{"formula": "Si0.67Zr0.33O2 glass", "xc": "ML-r²SCAN+rVV10", "remark": "a learned potential made the glass", "Young's modulus [GPa]": 72}
{"formula": "In0.89Si0.07Al0.04O1.535 glass", "xc": "ML-r²SCAN+rVV10", "remark": "a learned potential made the glass", "Young's modulus [GPa]": 106}